{"compound": "Pmn21 Cu2CdGeS4(110) on Fd-3m Si(110), fit 2", "method": "ML-r²SCAN+rVV10", "remark": "this method failed a lab check", "work of separation [J/m2]": 1.18}
{"compound": "P-3m1 HfS2(0001) on Fd-3m Fe3O4(111)", "method": "ML-r²SCAN+rVV10", "remark": "this method failed a lab check", "work of separation [J/m2]": 0.81}
{"compound": "orthorhombic CaB₂O₄(001) grown on rhombohedral BaTiO₃(11-20)", "method": "ML-r²SCAN+rVV10", "remark": "this method failed a lab check", "work of separation [J/m2]": 0.85}
{"compound": "tetragonal Ta₅Ge₃(211) grown on trigonal SiO₂(10-10)", "method": "ML-r²SCAN+rVV10", "remark": "this method failed a lab check", "work of separation [J/m2]": 3.03}
{"compound": "cubic Ca(110) grown on tetragonal HfH₂(101)", "method": "ML-r²SCAN+rVV10", "remark": "this method failed a lab check", "work of separation [J/m2]": 1.43}
{"compound": "Fm-3m VH2(111) on Fd-3m Ge(100)", "method": "ML-r²SCAN+rVV10", "remark": "this method failed a lab check", "work of separation [J/m2]": 1.38}
{"compound": "orthorhombic BaB₂Se₆(001) grown on M'-type GdTaO₄(001)", "method": "ML-r²SCAN+rVV10", "remark": "this method failed a lab check", "work of separation [J/m2]": 0.44}
{"compound": "tetragonal Pt₂Si(100) grown on trigonal HfTe₂(0001)", "method": "ML-r²SCAN+rVV10", "remark": "this method failed a lab check", "work of separation [J/m2]": 0.76}
{"compound": "cubic Ar(111) grown on trigonal Pr₂O₃(01-11), fit 3", "method": "ML-r²SCAN+rVV10", "remark": "this method failed a lab check", "work of separation [J/m2]": 0.16}
{"compound": "hexagonal Zr(10-11) grown on trigonal Ge₂Sb₂Te₅(0001)", "method": "ML-r²SCAN+rVV10", "remark": "this method failed a lab check", "work of separation [J/m2]": 2.29}
{"compound": "I4/mmm ZrH2(112) on Pnma AlO2H(100)", "method": "ML-r²SCAN+rVV10", "remark": "this method failed a lab check", "work of separation [J/m2]": 0.77}
{"compound": "P21/c Pt5Se4(001) on Fm-3m NaF(100)", "method": "ML-r²SCAN+rVV10", "remark": "this method failed a lab check", "work of separation [J/m2]": 0.28}
{"compound": "Pnma Sr2Si(100) on I-42m Ag2BaGeS4(100)", "method": "ML-r²SCAN+rVV10", "remark": "this method failed a lab check", "work of separation [J/m2]": 1.07}
{"compound": "tetragonal Ta₂Ni(110) grown on tetragonal NbPd₃(001)", "method": "ML-r²SCAN+rVV10", "remark": "this method failed a lab check", "work of separation [J/m2]": 5.24}
{"compound": "Fm-3m Al(110) on R-3m ScAlCO(01-12)", "method": "ML-r²SCAN+rVV10", "remark": "this method failed a lab check", "work of separation [J/m2]": 1.39}
{"compound": "hexagonal GaN(11-20) grown on rhombohedral Bi₂Se₃(0001)", "method": "ML-r²SCAN+rVV10", "remark": "this method failed a lab check", "work of separation [J/m2]": 0.40}
{"compound": "monoclinic SrAl₄O₇(001) grown on γ-Ca₂GeO₄(101)", "method": "ML-r²SCAN+rVV10", "remark": "this method failed a lab check", "work of separation [J/m2]": 1.84}
{"compound": "monoclinic NbTe₂(20-1) grown on tetragonal AgGaS₂(101)", "method": "ML-r²SCAN+rVV10", "remark": "this method failed a lab check", "work of separation [J/m2]": 0.34}
{"compound": "orthorhombic Ge₂ON₂(100) grown on rhombohedral CuInO₂(01-12)", "method": "ML-r²SCAN+rVV10", "remark": "this method failed a lab check", "work of separation [J/m2]": 2.04}
{"compound": "I-4 ZnAl2Te4(100) on P4/nmm CaHBr(001)", "method": "ML-r²SCAN+rVV10", "remark": "this method failed a lab check", "work of separation [J/m2]": 0.12}
{"compound": "orthorhombic CaZrO₃(010) grown on monoclinic SrAl₄O₇(100)", "method": "ML-r²SCAN+rVV10", "remark": "this method failed a lab check", "work of separation [J/m2]": 1.86}
{"compound": "hexagonal MoC(10-10) grown on cubic PtP₂(100)", "method": "ML-r²SCAN+rVV10", "remark": "this method failed a lab check", "work of separation [J/m2]": 3.05}
{"compound": "B2 PrCd(100) grown on monoclinic MnPS₃(001)", "method": "ML-r²SCAN+rVV10", "remark": "this method failed a lab check", "work of separation [J/m2]": 2.57}
{"compound": "P-6m2 WC(10-11) on Fd-3m LiGa(111)", "method": "ML-r²SCAN+rVV10", "remark": "this method failed a lab check", "work of separation [J/m2]": 2.66}